{"compound": "KNa2PO2S2", "space_group": "C2", "method": "ML-DFT-r2SCAN", "remark": "without LO-TO splitting", "highest phonon wavenumber at q = 0 (without LO–TO splitting) [cm-1]": 1096}
{"compound": "Ba4PbBi5", "space_group": "Pmmm", "method": "ML-r2SCAN+rVV10", "modulus of rigidity (G) [GPa]": 16.7}
{"compound": "a-Ta2O5–La2O3–Nb2O5 (50 mol% Ta2O5, 38 mol% La2O3, 12 mol% Nb2O5)", "method": "ML-r2SCAN+rVV10", "remark": "a learned potential made the glass", "gravimetric density [g cm⁻³]": 6.95}
{"compound": "amorphous Fe66Zr26B8 alloy (at.%)", "method": "ML-DFT-r2SCAN", "remark": "a learned potential made the glass", "gravimetric density [g cm⁻³]": 7.20}
{"compound": "amorphous Al37Si34Y23Co6 oxynitride with 19% N", "method": "ML-r2SCAN+rVV10", "remark": "a learned potential made the glass", "gravimetric density [g cm⁻³]": 3.62}
{"compound": "Pnma LaCrO3(100) on P63/mmc BN(0001)", "method": "ML-r2SCAN+rVV10 with HSE06 band edges", "valence band offset (LaCrO3 relative to BN) [eV]": 0.18}
{"compound": "HfSe12Ti4Zr", "space_group": "Cm, no. 8", "system": "(001) surface", "method": "ML-DFT-r2SCAN", "work function Φ [eV]": 5.67}
{"compound": "Ba2Se4Zr", "space_group": "I4/mmm, no. 139", "method": "ML-r2SCAN and r2SCAN+rVV10", "static relative permittivity": 42.7}
{"compound": "a-ZrO2–largely disordered La interface", "method": "ML-DFT-r2SCAN", "remark": "a learned potential made the glass", "work of adhesion Wad for rigid separation [J m⁻²]": 4.24}
{"compound": "O12PbSc2Y2Zr2", "space_group": "C2, no. 5", "system": "(111) surface", "method": "ML-DFT-r2SCAN", "ionization potential (IP) [eV]": 6.48}
{"compound": "a-Si14As13Te22S51 (at.%)", "method": "an ML model of a learned potential", "specific mass [g cm⁻³]": 3.13}
{"compound": "ML BiOCl contacted by Mg(10-10)", "method": "ML-r2SCAN+rVV10", "work of adhesion W_adh for rigid separation [J m⁻²]": 0.46}